Surrogate-model predictions

| Crystal | Symmetry | Case | Method | Remark | Result |
|---|---|---|---|---|---|
| 3C-carborundum | - | Sn_C-P_Si complex | ML-HSE06 hybrid DFT | shallow levels aren't counted | trap level E_t − E_v (+2/+1) 0.14 eV |
| monoclinic hafnium dioxide | P2₁/c | Coᵢ-Fe_Hf complex | ML-estimated HSE06 hybrid DFT | shallow levels aren't counted | trap level E_t − E_v (-1/-2) 4.55 eV |
| zinc-blende aluminium arsenide | F4̄3m | Si_As-Ag_Al complex | ML-predicted HSE06 hybrid DFT | shallow levels aren't counted | trap level E_t − E_v (-2/-3) 1.93 eV |
| α-quartz silicon dioxide | - | Hf_Si-B_Si complex | surrogate HSE06 hybrid DFT | shallow levels aren't counted | trap level E_t − E_v (0/-1) 2.1 eV |
| monoclinic zirconium oxide | P2₁/c | Sr_Zr-Cd_Zr complex | estimated HSE06 hybrid DFT | shallow levels aren't counted | trap level E_t − E_v (-1/-2) 1.16 eV |
| α-aluminium oxide | - | Feᵢ-Mo_Al complex | ML-predicted HSE06 hybrid DFT | shallow levels aren't counted | trap level E_t − E_v (+5/+4) 0.95 eV |